Compound  Space group  Method  Longitudinal sound velocity vL [km s⁻¹]
K6O(PO4)Cl  F-43m, #216  ML-r2SCAN meta-GGA  4.61